* Al2OSeF2 [Pm]: ML-r²SCAN birefringence magnitude 0.282
* SrB4ThN6 [Cm]: ML-PBEsol, of the electrons alone, at long wavelengths birefringence magnitude 0.235
* MnCa2Sb2(PO4)6 [R-3]: ML-r2SCAN+U and HSE06 birefringence magnitude 0.018
* BaGeSiO5 [C2/c]: ML-HSE06 birefringence magnitude 0.044
* Rb2B6H6 [P-3m1]: ML-HSE06 birefringence magnitude 0.020
* Ba3Sr3As2N2 [P63mc]: ML-HSE06 birefringence magnitude 0.033
* zinc rhodium oxide [Fd-3m]: ML-HSE06 birefringence magnitude 0.000
* zirconium zinc platinum oxide Zr2Zn3Pt3O13 [R3c]: ML-r2SCAN, of the electrons alone, at long wavelengths birefringence magnitude 0.071